Estimates, from a fitted model

Columns: ML-estimated bandgap [electron volts]; ML-estimated indentation hardness [gigapascals]; ML-estimated enthalpy of formation [eV/atom]
H9LaO12Te2: 4.2 1.79 -1.39
In32Cr6S21: 0.8 1.51 -0.50
Nb3LiSb4O12: 2.9 5.5 -2.14
FeCl3O9 (space group P63): 2.9 2.05 -0.32
ZrEr2B2S8: 2.1 4.31 -1.51
RbGd1.94Tb0.06Ag3Te5: 1.2 1.28 -0.99
AlK5Te4 (space group P21/m): 2.8 0.68 -1.15
KGdHgSe3: 2.4 1.16 -1.37
K0.2Cs0.8AsSe2: 1.8 0.68 -0.70
Ga3Rb3Si7S20: 3.7 3.29 -1.06
AsIO: 2.5 1.37 -0.77
KSb2.2As0.8F10: 5.0 1.45 -2.45
Cu1.93Hg0.588Zn0.392Si1.03Se4: 1.4 2.50 -0.42
Rb2In3AgSe6: 1.7 1.15 -0.85
Te2Pb3O8: 3.0 3.38 -1.24
Tb0.15Pr2.85IrO7: 0.46 9.0 -2.85
Be4NaP3 (space group R-3m): 1.7 7.1 -0.48
Na3Li2InO4: 4.0 3.07 -1.84
Rb1.92Cs0.08S: 2.8 0.472 -1.26
GdAg0.43Li0.57Te2: 1.1 1.62 -1.28
Mn2CaS4: 1.6 2.78 -1.29
Sr10Ge16Ga6O51: 4.7 6.9 -2.42
Cu0.88Ga0.7824La0.0326Ge0.17S2: 2.2 4.14 -0.71
Li0.8Ag0.2F: 5.5 1.22 -2.75